Properties predicted by machine learning for materials that may not exist (not simulated directly):

orthorhombic LuO3V (Pnma), neutral oxygen-site vacancy, μ_O at the O-rich limit by ML-r2SCAN meta-GGA => formation energy 6.28 eV
monoclinic RbS2Sb (C2/c), neutral antimony-site vacancy, μ_Sb at the Sb-rich limit by ML-r²SCAN+rVV10 => formation energy 2.28 eV
hexagonal ErGa2Pt3 (P63/mmc), neutral platinum-site vacancy, μ_Pt at the Pt-rich limit by ML-r2SCAN meta-GGA => formation energy 1.78 eV
rhombohedral BiGaSe3 (R3m), neutral selenium-site vacancy, μ_Se at the Se-rich limit by ML-r²SCAN+rVV10 => formation energy 1.62 eV
MgBeO2 (P63mc), neutral Be vacancy, Be-rich by ML-r2SCAN meta-GGA => formation energy 8.35 eV
tetragonal O6Tc2Ti (P42/mnm), neutral oxygen-site vacancy, μ_O at the O-rich limit by ML-r2SCAN meta-GGA => formation energy 4.51 eV
trigonal Al2C2Ca (P-3m1), neutral aluminum-site vacancy, μ_Al at the Al-rich limit by ML-r2SCAN meta-GGA => formation energy 4.83 eV
rhombohedral C2Hf2N7P3Se (R3), neutral nitrogen-site vacancy, μ_N at the N-rich limit by ML-r²SCAN+rVV10 => formation energy 3.05 eV
monoclinic CuIrTi6 (P21/m), neutral iridium-site vacancy, μ_Ir at the Ir-rich limit by ML-r2SCAN meta-GGA => formation energy 4.43 eV
tetragonal Ag2HgSnTe4 (I-4), neutral tellurium-site vacancy, μ_Te at the Te-rich limit by ML-r²SCAN+rVV10 => formation energy 1.45 eV
orthorhombic LuNbO3 (Pbca), neutral oxygen-site vacancy, μ_O at the O-rich limit by ML-r2SCAN meta-GGA => formation energy 6.20 eV
monoclinic Hf2K12Mg3N18Zr7 (C2/m), neutral nitrogen-site vacancy, μ_N at the N-rich limit by ML-r2SCAN meta-GGA => formation energy 3.24 eV
hexagonal CdMgSe6SnZn2 (P-62m), neutral selenium-site vacancy, μ_Se at the Se-rich limit by ML-r²SCAN+rVV10 => formation energy 1.61 eV
Ho3Sc2Ga3O12 (Ia-3d), neutral O vacancy, O-rich by ML-r2SCAN meta-GGA => formation energy 5.09 eV
triclinic CN10OTi6V6 (P-1), neutral nitrogen-site vacancy, μ_N at the N-rich limit by ML-GGA-PBEsol => formation energy 1.70 eV
orthorhombic As2Ba8P3 (Cmmm), neutral arsenic-site vacancy, μ_As at the As-rich limit by ML-r²SCAN+rVV10 => formation energy 3.48 eV
monoclinic Co5O8 (C2/m), neutral oxygen-site vacancy, μ_O at the O-rich limit by ML-r2SCAN meta-GGA => formation energy 2.58 eV
monoclinic Rb2S3Si (C2/m), neutral sulfur-site vacancy, μ_S at the S-rich limit by ML-r²SCAN+rVV10 => formation energy 2.86 eV
tetragonal AlY4Zn (P4/mmm), neutral aluminum-site vacancy, μ_Al at the Al-rich limit by ML-r2SCAN meta-GGA => formation energy 1.89 eV
hexagonal ScAs (scandium arsenide) (P63/mmc), neutral scandium-site vacancy, μ_Sc at the Sc-rich limit by ML-r2SCAN meta-GGA => formation energy 5.18 eV
monoclinic CSSc4 (P2/m), neutral scandium-site vacancy, μ_Sc at the Sc-rich limit by ML-r2SCAN meta-GGA => formation energy 2.71 eV
rhombohedral O6SbY3 (R-3), neutral oxygen-site vacancy, μ_O at the O-rich limit by ML-r2SCAN meta-GGA => formation energy 4.88 eV
monoclinic GaGd3O9ScSi (Pc), neutral gallium-site vacancy, μ_Ga at the Ga-rich limit by ML-r2SCAN meta-GGA => formation energy 0.55 eV
tetragonal Ge3O8Si (I-42m), neutral germanium-site vacancy, μ_Ge at the Ge-rich limit by ML-r2SCAN meta-GGA => formation energy 10.50 eV